Estimated by a model fitted to DFT

monoclinic hafnium(IV) oxide (P2₁/c, monoclinic), Y_Hf-Naᵢ associate | surrogate HSE06 (remark: shallow levels aren't counted) | (1+/0) donor level above the valence band: 0.29 eV
zinc-blende SiGe, Ag_Si-Cuᵢ associate, an ordered alloy | estimated HSE06 (remark: shallow levels aren't counted) | acceptor ionization energy (0/1−): 0.54 eV
monoclinic zirconium(IV) oxide, Ba_Zr-In_Zr associate | estimated HSE06 (remark: shallow levels aren't counted) | (1−/3−) transition level above the valence band: 2.05 eV
wurtzite GaN (P63mc), Li on Ga's site next to interstitial C | ML-HSE06 (remark: shallow levels aren't counted) | (1−/2−) double acceptor level above the valence band: 3.17 eV
diamond cubic elemental silicon (Fd3̄m, cubic), Coᵢ-Naᵢ associate | ML-predicted HSE06 (remark: shallow levels aren't counted) | (1+/0) donor level above the valence band: 1.02 eV
indium gallium zinc oxide (P2/m, monoclinic), Li_Ga-Sb_In associate, an ordered alloy | ML-predicted HSE06 (remark: shallow levels aren't counted) | (2+/1+) double donor level above the valence band: 0.2 eV
bixbyite In2O3 (Ia-3), Mg on In's site next to P on In's site | ML-HSE06 (remark: shallow levels aren't counted) | (2+/1+) double donor level above the valence band: 0.5 eV
zirconium(IV) silicate (I4₁/amd, tetragonal), Mg_Si-Ti_Si associate | ML-estimated HSE06 (remark: shallow levels aren't counted) | (2+/1+) double donor level above the valence band: 0.07 eV
rutile (titanium(IV) oxide), Ni_Ti-v_Ti associate | ML-HSE06 (remark: shallow levels aren't counted) | (5−/6−) transition level above the valence band: 1.26 eV
HfZrO4 (Pc), vacancy of Zr next to a vacancy of Zr, an ordered alloy | ML-HSE06 (remark: shallow levels aren't counted) | (4−/6−) transition level above the valence band: 2.48 eV
hexagonal lanthanum sesquioxide, C_La-v_O associate | surrogate HSE06 (remark: shallow levels aren't counted) | (5+/4+) transition level above the valence band: 0.17 eV
rutile tin(IV) oxide, As_O-Ta_Sn associate | ML-predicted HSE06 (remark: shallow levels aren't counted) | (2+/1+) double donor level above the valence band: 1.5 eV